Surrogate-model predictions for possibly hypothetical materials.

As1 Mg1 O1 Y1 in P-1, As_O center; ML-hybrid DFT (HSE06) (remark: further charges may be stable); (0/-1) defect level above the top of the valence band: 1.0 eV
Ca2 Hf1 S4 (010) surface in Cmmm, from the bulk band edges; ML-r2SCAN+rVV10; ionization energy: 6.1 eV
Br6 Ca2 Ge1 in P-31m; ML-r2SCAN+rVV10; valence-band hole effective mass: 1.6 m_e
PdCoO2(0001) [R-3m] contact to BaAgSb(0001) [P63/mmc]; ML-r2SCAN+rVV10 with HSE06 band edges (remark: this method failed a lab check); electron Schottky barrier: 0.7 eV
melt-quenched amorphous Hf0.38Zr0.29Si0.24Ta0.09O2.045; ML-r2SCAN+rVV10 (remark: a learned potential made the glass); formation energy E_f: -3.4 eV per atom
Cl5 Nb3 O2 (110) surface in Pnnm, from the bulk band edges; ML-r2SCAN+U; ionization energy: 5.5 eV
CaGe/BAs(001) metal-semiconductor junction; ML-DFT (r2SCAN); energy per unit interface area: -0.2 J/m²
As4 Ba3 Ga2 in C2/c; ML-r2SCAN+rVV10; valence-band hole effective mass: 0.4 m_e